Estimates from a network trained on simulations for materials that may not exist (not calculations).

CsAuTe (R-3, no. 148) was studied in ML-r2SCAN, where its clamped-ion dielectric permittivity ε(∞) equals 5.27.

GeTa<sub>2</sub>O<sub>7</sub> (C2/c, no. 15) was studied in ML-r2SCAN, where its clamped-ion dielectric permittivity ε(∞) equals 4.63.

Within ML-r2SCAN, K<sub>2</sub>BeSiO<sub>4</sub> (P2<sub>1</sub>/c, no. 14) is found to have a clamped-ion dielectric permittivity ε(∞) of 2.55.

Within ML-r2SCAN+U and HSE06, InCrF6 (C2/m) is found to have a clamped-ion dielectric permittivity ε(∞) of 2.30.

InNbF<sub>8</sub> (P1, no. 1) was studied in ML-HSE06, where its clamped-ion dielectric permittivity ε(∞) equals 2.25.

ordered KTa<sub>0.25</sub>Nb<sub>0.75</sub>S<sub>2</sub>F<sub>2</sub> (P2/c, no. 13) was studied in ML-r2SCANh, where its clamped-ion dielectric permittivity ε(∞) equals 3.62.

Within ML-HSE06, Na2Cr2Co3SbF17 (P1) is found to have a clamped-ion dielectric permittivity ε(∞) of 2.28.

ScCrS<sub>3</sub> (R-3, no. 148) was studied in ML-r2SCAN, where its clamped-ion dielectric permittivity ε(∞) equals 9.5.

Ba4Ga2Bi2SeO10 (Cmc21) was studied in ML-r2SCAN, where its ε<sub>∞</sub> (r2SCAN) equals 4.76.

Within ML-r2SCAN, Na<sub>3</sub>PaTe<sub>7</sub>Pb<sub>3</sub> (Fd-3m, no. 227) is found to have an ε<sub>∞</sub> (r2SCAN) of 10.6.

Rh2VO3(GaO4) (Cm) was studied in ML-r2SCAN+U and HSE06, where its clamped-ion dielectric permittivity ε(∞) equals 5.97.

MgTiF<sub>6</sub> (R-3, no. 148) was studied in ML-r2SCAN, where its clamped-ion dielectric permittivity ε(∞) equals 2.22.

K<sub>4</sub>AgSnHgSe<sub>5</sub> (P-1, no. 2) was studied in ML-r2SCAN, where its ε<sub>∞</sub> (r2SCAN) equals 5.01.

Zr<sub>7</sub>Ni<sub>8</sub>Sn<sub>4</sub>Sb<sub>4</sub> (I-4m2, no. 119) was studied in ML-r2SCAN, where its ε<sub>∞</sub> (r2SCAN) equals 19.1.

Within ML-r2SCAN and r2SCAN+rVV10, K<sub>2</sub>Sc<sub>2</sub>SiGe<sub>2</sub>Se<sub>9</sub> (P2<sub>1</sub>/m, no. 11) is found to have a clamped-ion dielectric permittivity ε(∞) of 5.92.

Within ML-HSE06, BaIn2Se2S2 (R-3m) is found to have a clamped-ion dielectric permittivity ε(∞) of 5.23.

Within ML-HSE06, AlPbNbO<sub>6</sub> (P4<sub>2</sub>nm, no. 102) is found to have a clamped-ion dielectric permittivity ε(∞) of 4.83.

Within ML-HSE06, Cd<sub>3</sub>ReH<sub>7</sub> (P6<sub>3</sub>/mmc, no. 194) is found to have a clamped-ion dielectric permittivity ε(∞) of 6.22.

Within ML-HSE06, Mn<sub>3</sub>ZnNi<sub>4</sub>F<sub>16</sub> (P-1, no. 2) is found to have a clamped-ion dielectric permittivity ε(∞) of 2.37.

As2O3(SO4)2 (C2/c) was studied in ML-r2SCAN, where its clamped-ion dielectric permittivity ε(∞) equals 2.93.

Tl<sub>2</sub>Ga<sub>4</sub>Te<sub>9</sub> (P4/m, no. 83) was studied in ML-r2SCAN, where its ε<sub>∞</sub> (r2SCAN) equals 11.6.

Within ML-r2SCAN, Sc2(ON2)3 (R-3c) is found to have an ε<sub>∞</sub> (r2SCAN) of 4.04.

Within ML-HSE06, Ca<sub>2</sub>GeO<sub>4</sub> (P2<sub>1</sub>/c, no. 14) is found to have a clamped-ion dielectric permittivity ε(∞) of 3.10.

Within ML-r2SCAN, KGaS<sub>2</sub> (I-42d, no. 122) is found to have an ε<sub>∞</sub> (r2SCAN) of 4.20.

Within ML-r2SCAN, MgAlAsSe (Pmn21) is found to have an ε<sub>∞</sub> (r2SCAN) of 5.95.

Within ML-B3LYP, Sr<sub>5</sub>Nb<sub>2</sub>O<sub>10</sub> (C2, no. 5) is found to have a clamped-ion dielectric permittivity ε(∞) of 3.45.

Within ML-r2SCAN, BaZr(AsO<sub>4</sub>)<sub>2</sub> (C2/m, no. 12) is found to have a clamped-ion dielectric permittivity ε(∞) of 3.09.

AmGeB<sub>7</sub>O<sub>14</sub> (P2<sub>1</sub>/c, no. 14) was studied in ML-PBE0, where its clamped-ion dielectric permittivity ε(∞) equals 2.80.

Tl2H6PbN8O4 (P1, triclinic) was studied in ML-HSE06, where its clamped-ion dielectric permittivity ε(∞) equals 3.64.

Sr2InGaO5 (Cmc21) was studied in ML-r2SCAN, where its clamped-ion dielectric permittivity ε(∞) equals 3.77.

ZnSnP<sub>2</sub> (I-42d, no. 122) was studied in ML-r2SCAN, where its ε<sub>∞</sub> (r2SCAN) equals 10.5.

Ba<sub>2</sub>ReF<sub>8</sub> (C2/m, no. 12) was studied in ML-HSE06, where its clamped-ion dielectric permittivity ε(∞) equals 2.25.